Estimated by a model fitted to DFT

| Crystal | Method | Remark | W_sep [J m-2] |
|---|---|---|---|
| CuMnAs(001)/cubic BN(111)B | estimated r²SCAN+rVV10 | this method failed a lab check: work of separation | 2.35 |
| LiPd(10-10)/trigonal GeO2(10-11) | estimated r²SCAN+rVV10 | this method failed a lab check: work of separation | 2.54 |